# Machine-learning estimates (not simulated directly)

According to an ML model of a dielectric-dependent hybrid + SOC, a La<sub>0.5</sub>Y<sub>0.5</sub>ScO<sub>3</sub>/BaTiO<sub>3</sub> heterostructure grown on YScO<sub>3</sub>(001) (remark: this method failed a lab check) has a hole barrier from the first layer into the second of -0.27 eV. According to ML-r2SCAN meta-GGA, intermetallic Sr<sub>2</sub>RuIrIn<sub>4</sub> (space group No. 38) has an estimated band gap of 0.00 eV. At the ML-r2SCAN with hybrid band edges level, GaN covered by a-B<sub>0.9</sub>Mg<sub>0.1</sub>O<sub>1.45</sub> (remark: a learned potential made the glass; this method failed a lab check) shows an electron barrier of 4.52 eV. At the ML-r2SCAN+rVV10 level, monolayer GaS on Y(0001) shows a unrelaxed work of separation of 5.50 J/m².